ML-HSE gives NH$_{4}$KGe$_{2}$Cl$_{6}$ (Pc) a predicted band gap of 4.00 eV. ML-r²SCAN gives LiBe$_{2}$AlTe$_{4}$ (lithium beryllium aluminum telluride) (I$\bar{4}$2m) an electronic permittivity of 6.39. ML-r²SCAN predicts that melt-quenched amorphous (HfO$_{2}$)$_{0.758}$(K$_{2}$O)$_{0.242}$ (remark: a learned potential made the glass) has a static dielectric constant of 13.6. ML-r²SCAN gives W3Ta on amorphous HfO2 with 7 O/nm² between them (remark: a learned potential made the glass) a unrelaxed work of separation of 3.11 J/m².